compound	space group	system	method	result
InZrSbO6	P-6m2	temperature: 300 K	ML-DFT (r2SCAN)	lattice thermal conductivity without isotope scattering 13.8 W/(m K)
Mn2GaTaO6	R3	-	ML-DFT (r2SCAN)	r2SCAN-BTE orientationally averaged lattice thermal conductivity at room temperature in the isotopically pure limit 4.9 W/(m K)